| Formula | Method | Remark | Formation energy [eV/atom] |
|---|---|---|---|
| amorphous B72La16Si12 oxide | ML-r²SCAN+rVV10 | a learned potential made the glass | -2.82 |
| a-In81B17N2 (at.%, mass density 2.337 g cm⁻³) | ML-r²SCAN+rVV10 | a learned potential made the glass | 0.12 |
| non-crystalline Zn₀.₈₉Ge₀.₁₁O₁.₁₁ | ML-r²SCAN+rVV10 | a learned potential made the glass | -1.58 |
| non-crystalline La₀.₄₉Hf₀.₄Pb₀.₁₁O₁.₆₄₅ | ML-r²SCAN+rVV10 | a learned potential made the glass | -3.53 |
| amorphous Sb37As24Te20S19 | ML-r²SCAN+rVV10 | a learned potential made the glass | 0.00 |
| non-crystalline Ge₀.₃Sb₀.₄₂Se₀.₂₈ | ML-r²SCAN+rVV10 | a learned potential made the glass | 0.01 |
| non-crystalline zirconium aluminum oxynitride (Al/(Zr+Al) = 0.46, N/(N+O) = 0.37) | ML-r²SCAN+rVV10 | a learned potential made the glass | -2.68 |
| amorphous Ta81Al10Zr9 oxide | ML-r²SCAN+rVV10 | a learned potential made the glass | -3.09 |
| non-crystalline Sn₀.₅₉Zn₀.₂₁Al₀.₁₄Ga₀.₀₆O₁.₆₉ | ML-r²SCAN+rVV10 | a learned potential made the glass | -1.92 |
| non-crystalline La₀.₇₃Ca₀.₂₇O₁.₃₆₅ | ML-r²SCAN+rVV10 | a learned potential made the glass | -3.48 |
| a-Sr₀.₆₃La₀.₂₁Sn₀.₀₆Si₀.₁ | ML-r²SCAN+rVV10 | a learned potential made the glass | -0.14 |
| non-crystalline Ta₀.₆Te₀.₄O₂.₃ | ML-r²SCAN+rVV10 | a learned potential made the glass | -2.32 |